ML estimates (not first-principles results):

Crystal	Symmetry	Case	Method	Remark	Result
FeInGa2N4	I-42m	-	ML-hybrid DFT (HSE06)	-	estimated bandgap energy 2.28 eV
La₄HfIn₅CuIr	Cm	-	ML-DFT (r2SCAN)	-	unscreened plasma frequency 2.20 eV
VWO5	C2/c	-	ML-r2SCAN+U	-	hole effective mass m_p* 3.8 m_0
NaYS₂ (101̄4)/BeS (100) stack	-	-	ML-r2SCAN+rVV10	this method failed a lab check	work of separation 1.01 J/m²
Ba2ZnBi2	Ibam	-	ML-r2SCAN+rVV10	-	hole effective mass m_p* 0.36 m_0
Ba2ZnSbAs	Cmc21	at 300 K	ML-r2SCAN+rVV10	-	κ_L (isotopically pure) 1.45 W/(m K)
calcium hafnium selenide (Ca₂HfSe₄)	Pbam	(010)-oriented surface, from the bulk band edges	ML-DFT (r2SCAN)	-	IP 5.36 eV
Ti₅Te₄ on top of CdSe (0001̄)	-	-	ML-DFT (r2SCAN)	-	interface energy -0.36 J/m²
MgF₂ (100) covered by CuAu (101)	-	-	ML-r2SCAN+rVV10 with HSE06 band edges	-	Schottky barrier height for electrons 2.98 eV
hafnium niobium germanide (Hf₂NbGe)	Fm3̄m	-	ML-DFT (r2SCAN)	-	mean linear CTE at 300 K 8.6 ×10⁻⁶ K⁻¹
a-SiO₂/ScO_x/a-HfO₂	-	-	ML-DFT (r2SCAN)	a learned potential made the glass; this method failed a lab check; the HfO2 is largely crystalline	ΔVt -0.118 V
Li3Se4	C2/m	-	ML-r2SCAN+D4	-	estimated bandgap energy 0.14 eV
bismuth plutonium oxide (BiPu₂O₆)	P312	-	ML-r2SCAN+U	-	estimated bandgap energy 0.76 eV
K₄Ge₁₂P₄C₃O₄	Pm3̄n	-	ML-DFT (r2SCAN)	-	bulk modulus K 77 GPa
AlGaAs (Al content 68.75%)/AlGaAs (Al content 93.75%) heterojunction, coherently strained to (001)-oriented GaAs	-	-	ML-HSE06 with spin–orbit coupling	this method failed a lab check	valence band offset of the first layer with respect to the second layer 0.15 eV
Ba₀.₅Ca₀.₅HfO₃/LaScO₃ heterojunction, coherently strained to (001)-oriented PrScO₃	-	-	an ML model of a dielectric-dependent hybrid with spin–orbit coupling	this method failed a lab check	valence band offset of the first layer with respect to the second layer -0.55 eV